However they are worded, all statements below give machine-learned estimates of the named method's results, not calculations or measurements. Some random noise has been added.

As for the Au(111)/RuO2(101) (rutile type) interface after the addition of an amount of C equivalent to 1 ML (remark: this method has passed no lab check, and failed one on pairs that react), the work of separation after relaxation with ML-predicted r²SCAN+rVV10 comes out at 1.32 J/m^2.
Entry for the interface between Al(001) and HfC(110) (rock salt type) containing a sheet density of 9.9e14 Cl atoms per cm² (remark: not checked against measurements): ML-predicted r²SCAN impurity-modified work of separation = 0.7 J/m^2.
Note that the ML-predicted r²SCAN relaxed work of separation for Ti-terminated Ti5Si3(10-11) (Mn5Si3 type) coated with Ir(111), with F at a coverage of 1/4 ML at the boundary (remark: not checked against measurements) is about 3.3 J/m^2.
The ML-predicted r²SCAN number for the relaxed work of separation of an interface holding 14.3 atoms/nm² of B between Ga(010) and MgF2(100) (rutile type) (remark: not checked against measurements) is 0.04 J/m^2.
Estimated relaxed work of adhesion for Cu(001) on Sb2O3(100) (valentinite type) with P at an areal density of 9.0 nm^-2 between them (remark: this method failed a lab check: a work of adhesion's change between two substrates) (ML-predicted r²SCAN+rVV10): about 0.41 J/m^2.
The ML-predicted r²SCAN+rVV10 functional places the work of adhesion (energy per area to part the interface into relaxed surfaces, leaving the impurity where the energy is lower) for the interface between W(110) and WO2(111) (tugarinovite type) containing Al at 0.25 monolayer coverage (remark: this method has passed no lab check, and failed one on pairs that react) at about 2.40 J/m^2.
Next is the Cd(0001)/ZrO2(101) (tetragonal zirconia structure) stack with 2.2 atoms of S per square nanometre between the layers (remark: not checked against measurements), where ML-predicted r²SCAN puts the interfacial work of separation at 0.2 J/m^2.
Modelling TiB(210) (FeB type) covered first with Al impurities at 1.3e15 cm⁻² and then with Cr(110) (remark: not checked against measurements) with ML-predicted r²SCAN, one finds that the relaxed separation energy per unit area is 3.4 J/m^2.
System: an overlayer of Sb(0001) on LaPO4(010) (monazite type) with Al at 6.2 atoms per nm² at the buried interface (remark: not checked against measurements); functional: ML-predicted r²SCAN; relaxed separation work: 0.11 J/m^2.
The work of separation after relaxation for Ce(111) on TiSi2(111) (C54 structure) with N at an areal density of 8.9 nm^-2 where the two meet (remark: this method has passed no lab check, and failed one on pairs that react), according to ML-predicted r²SCAN+rVV10, is about 1.65 J/m^2.
For a system consisting of Pd(001) in contact with InTaO4(-111) (wolframite type) across an interface containing Mg impurities at 3.5e14 cm⁻² (remark: this method failed a lab check: a work of adhesion's change between two substrates), the ML-predicted r²SCAN+rVV10 relaxed separation energy per unit area is 1.81 J/m^2.
ML-predicted r²SCAN predicts the work of separation (relaxed separated slabs minus the joined interface, per unit area, with the impurity on its preferred side) for HfSi2(101) (C49 type) coated with NiAl(110), with 12.7 atoms/nm² of C at the boundary (remark: not checked against measurements) to be 1.7 J/m^2.
With exchange and correlation described by ML-predicted r²SCAN+rVV10, the work of separation after relaxation for a film of Sb(0001) on AlN(11-20) (wurtzite type) with Cl at a coverage of 3/4 ML at the interface (remark: this method failed its lab check) is about 0.6 J/m^2.
Checked the ML-predicted r²SCAN relaxed separation work for Pd(111) on Y2SiO5(001) (X2 oxyorthosilicate type) with 7.3e14 atoms/cm² of O where the two meet (remark: not checked against measurements) and got 0.8 J/m^2.
Result for the In(101)/HfO2(001) (tetragonal zirconia structure) interface after the addition of 2.9e14 atoms/cm² of N (remark: not checked against measurements), ML-predicted r²SCAN level, impurity-modified work of separation: about 0.8 J/m^2.
The ML-predicted r²SCAN value of the interfacial work of separation (both surfaces relaxed, impurity retained by the one that binds it more strongly) for the Ni(001)/ZrO2(-111) (baddeleyite structure) interface after the addition of F at 4.5 atoms per nm² (remark: not checked against measurements) is about 0.9 J/m^2.
The entry for W(110) on B-terminated HfB2(0001) (aluminium diboride type) with 11.8 atoms/nm² of B trapped beneath the film (remark: this method has passed no lab check, and failed one on pairs that react) records the ML-predicted r²SCAN+rVV10 separation energy per unit area (after relaxation, impurity kept on the side that minimizes the energy) as 3.68 J/m^2.
The entry for TiN(001) on PtSi(011) (MnP type) with a sheet density of 5.1e14 H atoms per cm² trapped beneath the film (remark: not checked against measurements) records the ML-predicted r²SCAN work of separation (relaxed, with the impurity staying on whichever surface gives the lower energy) as about 0.3 J/m^2.
